The numbers that follow are not calculations or measurements: all are machine-learned estimates of what the specified method would give. Some random noise has been added.

At the surrogate r2SCAN level, the minimum segregation energy (interface minus semiconductor interior, at the most favourable site) for the Zr interstitial at the SiGe(110) face beneath a layer of ErAu (remark: an idealized interface) is -2.9 eV.
Evaluating the work of adhesion (energy per area to part the interface into relaxed surfaces, leaving the impurity where the energy is lower) for a layer of Pt(001) on a substrate of O-ended delafossite-type PdCoO2(0001) with H at an areal density of 8.5 nm^-2 sandwiched between them (remark: not checked against measurements) with surrogate r2SCAN gives 0.6 J/m².
Within the surrogate HSE06 approximation, the pair binding energy for an extra Cr atom on the monolayer in the first coordination shell of the Nb-on-Te substitution in monolayer MoTe2 (remark: all defects neutral) takes the value about 1.8 eV.
Method: surrogate r2SCAN; property: work of separation; structure: the Al3Sc(111)/C40-type TaSi2(0001) interface with C at a dose of 2.5e14 cm^-2 (remark: not checked against measurements); value: 2.5 J/m².
When an overlayer of Ir(111) on CeO2(111) (fluorite structure) with 5.6 Cl atoms per square nanometre at the buried interface (remark: this method failed a lab check: a work of adhesion's change between two substrates) is treated with surrogate r2SCAN+rVV10, the work of separation (relaxed, with the impurity staying on whichever surface gives the lower energy) is 0.5 J/m2.
Density functional theory with surrogate r2SCAN puts the segregation energy (best interface site versus semiconductor bulk, negative values favour pile-up) for the As_Si substitutional defect at the Si(001) face beneath a layer of ScNi2Ga (remark: an idealized interface) at -0.9 eV.
